ML-r²SCAN+rVV10 gives C$_6$H$_8$N$_2$O (space group P2$_1$/c) a modulus of rigidity of 7 GPa.

ML-r2SCAN predicts that amorphous germanium-arsenic-tellurium (45 at.% Ge, 22 at.% As and 33 at.% Te) (remark: a learned potential made the glass) has a zero-frequency dielectric constant of 26.

ML-r2SCAN gives Ta10ZnAu9N8 (space group Pmm2) an estimated E$_{gap}$ of 0.0 eV.

ML-HSE06 + SOC gives the interface of InGaP (In fraction 0.3125) with AlAsP (P fraction 0.375), (110) orientation, at the in-plane lattice constant of GaAs (remark: this method failed a lab check) a valence band offset ΔE$_v$ (positive if lower in the second layer) of 0.3 eV.

ML-HSE06 gives the (001) surface of HfY$_2$O$_5$ (space group Pnma) (from the bulk band edges) an ionization potential (IP) of 7.4 eV.

ML-r2SCAN predicts that SnAg$_5$ (space group Cmme) has a plasma frequency of 6.7 eV.

an ML model of a dielectric-dependent hybrid + SOC gives the interface of β-Ga$_2$O$_3$ with β-(Al$_{0.625}$Ga$_{0.375}$)$_2$O$_3$, (010) orientation, at the in-plane lattice constant of β-Al$_{0.5}$In$_{0.5}$GaO$_3$ (remark: this method failed a lab check) a valence band offset ΔE$_v$ (positive if lower in the second layer) of 0.1 eV.

ML-r2SCAN gives Pd$_3$Ir$_3$LaCa (space group P2/m) an enthalpy of formation of -0.6 eV/atom.

ML-r²SCAN+rVV10 gives bilayer Hg3AsSe4I (remark: this method failed a lab check) a work of separation of 0.31 J/m².

ML-r²SCAN+U and HSE06 gives RbV(HAsSe$_3$)$_2$ (space group P2$_1$, No. 4) a total (electronic + ionic) dielectric constant of 9.

ML-HSE06 gives an Au-on-Zn antisite in Au$_2$ZnO$_4$ (space group Fd-3m) (remark: further charges may be stable) a trap level E$_t$ − E$_v$ (+/0) of 0.7 eV.

ML-HSE06 gives a S-on-Hg antisite in Zn$_7$Hg$_5$S$_{12}$ (space group P2$_1$) (remark: further charges may be stable) a trap level E$_t$ − E$_v$ (+/0) of 0.5 eV.

ML-r2SCAN predicts that amorphous Zn61Mg34Sn5 oxide (remark: a learned potential made the glass) has a zero-frequency dielectric constant of 12.

ML-r²SCAN+rVV10 with HSE06 band edges gives Al vacancy in AgAlPoS (space group I212121) (in the growth that favours it most) (remark: further charges may be stable) a defect formation energy with E$_F$ halfway between the VBM and CBM of 2.2 eV.

ML-r2SCAN predicts that the (010) surface of Ga$_2$Sr$_5$P$_6$ (space group Pbam) has a surface energy γ of 0.9 J/m².

ML-RPBE predicts that the (1-10) surface of Ti$_3$Rh$_2$Se$_7$S (space group P1) has a CO adsorption energy using the revised PBE functional of Hammer, Hansen and Nørskov of -1.0 eV.

ML-r²SCAN+rVV10 gives MnSr$_2$P$_2$ (space group R32) an average electron effective mass of 1.1 m_e.

ML-r²SCAN+rVV10 predicts that GeI2 (space group R3m) has a Tr(κ$_L$)/3 of the isotopically pure material at room temperature (BTE, r2SCAN functional) of 1.4 W/m-K.

ML-r²SCAN with hybrid band edges gives amorphous CaO deposited on 4H-SiC (remark: a learned potential made the glass; this method failed a lab check) a conduction-edge offset (insulator relative to the semiconductor) of -0.6 eV.

ML-r²SCAN+rVV10 with HSE06 band edges gives F-43m ZnS(100) on Fm-3m RbI(100) a valence band offset ΔE$_v$ (positive if lower in the substrate) of 0.7 eV.

ML-HSE06 gives Pd6MgTe2 (space group I4mm) an estimated E$_{gap}$ of 0.0 eV.

ML-HSE06 gives Sn at the Ga position in gallium(III) arsenide (space group P6$_3$mc) (remark: further charges may be stable) a trap level E$_t$ − E$_v$ (+/0) of 1.3 eV.

ML-r²SCAN on a learned potential's paths gives vacancy-mediated Rh self-diffusion in Sn$_4$Rh$_2$La (space group Pnma) (path: the easiest) a migration energy of 1.9 eV.

ML-r²SCAN with HSE06 band edges predicts that Si at the vanadium position in VCu$_2$RbS$_4$ (space group Ama2) (in the growth limit that most favours this defect) (remark: further charges may be stable) has a defect formation energy with E$_F$ halfway between the VBM and CBM of 0.4 eV.

ML-r²SCAN+rVV10 gives a Pm-3m Ba$_3$SnO(100)/F-43m CdTe(110) junction (remark: this method failed a lab check) a work of separation of 1.2 J/m².

an ML model of a learned potential predicts that amorphous gallium-silicon-tellurium (50 at.% Ga, 14 at.% Si and 36 at.% Te) has a density of 4.9 g/cm3.

ML-r²SCAN+U gives TiGa$_2$F$_8$ (space group C2/m) a total (electronic + ionic) dielectric constant of 14.

an ML model of a dielectric-dependent hybrid + SOC predicts that the interface of BaHf$_{0.25}$Ti$_{0.75}$O$_3$ with SrHf$_{0.75}$Sn$_{0.25}$O$_3$, (001) orientation, at the in-plane lattice constant of KTaO$_3$ (remark: this method failed a lab check) has a valence band offset ΔE$_v$ (positive if lower in the second layer) of 0.6 eV.

ML-r2SCAN gives amorphous SiO2/HfO2 with an oxide layer of 75% Ag and 25% U (remark: a learned potential made the glass; this method failed a lab check; the HfO2 is largely crystalline) a change in threshold voltage of -0.71 V.

ML-r2SCAN gives the (021) surface of magnesium orthostannate (space group Cmc2$_1$) a surface energy γ of 1.4 J/m².

ML-r²SCAN+rVV10 with HSE06 band edges gives Y at the Cd position in cadmium selenide (space group P6$_3$mc) (in the growth limit that most favours this defect) (remark: further charges may be stable) a defect formation energy with E$_F$ halfway between the VBM and CBM of 0.3 eV.

ML-r2SCAN predicts that GaCu$_2$Mg$_3$Y$_3$ (space group P-62m) has an estimated E$_{gap}$ of 0.0 eV.